In place of calculations or measurements, all entries below give a machine-learned model's estimate of what the named method would yield. Some random noise has been added.

The association energy (neutral pair from neutral constituents, positive = bound) that ML-estimated HSE06 assigns to an interstitial scandium atom complexed with arsenic-site hydrogen (Sc_{i}–H_{As}) in aluminum arsenide is about 2.0 eV.
Note that the ML-estimated r2SCAN+rVV10 relaxed separation work (lower of the values for leaving the impurity on the film or on the substrate) for TiN(001) on CrB-structured VB(111) with Mg at an areal density of 6.7 nm^-2 trapped beneath the film (remark: this method has passed no lab check, and failed one on pairs that react) is 1.4 J/m2.
We consider Mg on Cd's site next to interstitial Sc in zinc-blende CdTe (F-43m), for which the ML-estimated HSE06 pairing energy for neutral pair from neutral constituents (positive means attraction) is 0.31 eV.
Modelling Mg(0001) bonded to Ti-terminated 211 MAX-structured Ti2AlN(0001) with 0.67 ML of B in between (remark: this method has passed no lab check, and failed one on pairs that react) with ML-estimated r2SCAN+rVV10, one finds that the work of separation is 2.6 J/m2.
If you need the relaxed film-substrate work of separation for Rh(001) in contact with lithium niobate-structured LiNbO3(11-20) across an interface containing 11.0 Cr atoms per square nanometre (remark: this method failed a lab check: a work of adhesion's change between two substrates), ML-estimated r2SCAN+rVV10 gives 2.5 J/m2.
For the association energy (positive means attraction) for neutral defects of a S(Te)-P(Cd) pair in cubic CdTe, ML-estimated HSE06 yields about 0.4 eV.
Density functional theory with ML-estimated r²SCAN puts the segregation energy (minimum dopant energy over interface sites minus its energy within the semiconductor) for interstitial vanadium at the junction of NiGe (MnP type) and Si(111) (remark: an idealized interface) at about -2.33 eV.
Note that the ML-estimated r2SCAN+rVV10 work of adhesion (energy per area to part the interface into relaxed surfaces, leaving the impurity where the energy is lower) for the Al(111)/C49-structured HfSi2(101) stack with 9.4 atoms of F per square nanometre between the layers (remark: this method has passed no lab check, and failed one on pairs that react) is about 1.4 J/m2.
For Zn substituting for Si placed at the YGe-on-Si(110) interface (remark: an idealized interface), the ML-estimated r²SCAN interface segregation energy (referenced to the dopant inside the semiconductor, negative if the best interface site attracts it) is -1.8 eV.
For the Bi_Si substitutional defect at the interface of Cr3Ga on Si(001) (remark: an idealized interface), the best-site segregation energy (interface minus semiconductor interior) expected from ML-estimated r²SCAN is about -1.6 eV.
For reference, the ML-estimated HSE06 binding energy of the complex for neutral defects (positive means attraction) for interstitial zirconium neighboring a scandium-for-copper substitution in Cu2O (No. 224) is 1.9 eV.
Based on ML-estimated HSE06, the binding energy (positive if they attract) (between neutral defects) for Na on Ge's site next to Se on Si's site in zinc-blende SiGe (F-43m, an ordered alloy) is estimated at 2.75 eV.
The ML-estimated r2SCAN+rVV10 relaxed work of separation (cost per unit area of detaching the film, with the impurity on the more favourable face) for an interface holding an amount of F equivalent to 0.50 ML between Au(001) and MnP-structured NiSi(011) (remark: this method has passed no lab check, and failed one on pairs that react) is 0.9 J/m2.
Note on a single F interstitial at the plane of contact between Sc3RuC4 (relaxed from COD 4302610) and Si(110) (remark: an idealized interface): segregation energy with ML-estimated r²SCAN is about -3.39 eV.
For NiAl(110)/molybdenum disilicide-structured MoSi2(001) with N at 0.60 monolayer coverage between film and substrate (remark: not checked against measurements), ML-estimated r²SCAN gives the relaxed adhesion energy (work per area to split the interface, minimized over which surface keeps the impurity) as about 1.9 J/m2.
The value we adopt for the ML-estimated r²SCAN interfacial dopant segregation energy of S at an interstitial site at the buried interface of Hf5Ge3 (Mn5Si3 type)-covered SiGe(001) (remark: an idealized interface) is -3.2 eV.
